Machine-learning estimates, not calculations

Interstitial S with charge +2 in GaN [P63mc] (wurtzite) was studied in surrogate r2SCAN, where its migration barrier equals 1.27 eV.
Within ML-predicted HSE06, mobile interstitial I with charge -1 in wurtzite BeO is found to have a rate-limiting migration barrier of 2.07 eV.
The interstitial Y atom, q = +3 in zinc-blende GaSb was studied in ML-r2SCAN, where its migration barrier equals 1.41 eV.
Within ML-estimated r²SCAN, vanadium diffusing interstitially in bixbyite Sc2O3 (q=+1) is found to have a migration barrier of 1.89 eV.
Within estimated r2SCAN, the Re interstitial, q = +3 in hafnon, HfSiO4 is found to have a kinetic barrier to long-range diffusion of 1.15 eV.
The H_Si-V_Si pair carrying total charge +1 in SiC (4H) was studied in ML-r2SCAN, where its kinetic barrier to long-range diffusion equals 3.83 eV.
Migration of interstitial Si in WSe2 [P63/mmc] (bulk 2H, charge 0) was studied in estimated r2SCAN, where its migration energy equals 0.96 eV.
Within ML-estimated HSE06, As migration by the interstitial mechanism in Si [Fd-3m] (diamond-cubic, charge +3) is found to have a kinetic barrier to long-range diffusion of 1.43 eV.